Machine-learning estimates, not calculations

crystal  space group  case  functional  result
rhombohedral LaAlO3  -  S_O-K_i complex  surrogate HSE06  binding energy (positive if they attract) (between neutral defects) 0.14 eV
quartz-type GeO2  -  Cl_i-Co_i pair  surrogate HSE06  fixed-charge binding energy for Cl_i(-1) + Co_i(+1) → Cl_i–Co_i(0) 1.46 eV
HfO2  Pca21  Mn on Hf's site next to W on Hf's site  ML-HSE06  binding energy of the -1 complex 0.65 eV
bixbyite In2O3  -  extra, interstitial nickel atom beside a molybdenum atom occupying an indium site  ML-HSE06  energy gain upon Mo_In(+2) + Ni_i(+1) → Mo_In–Ni_i(+3) -0.53 eV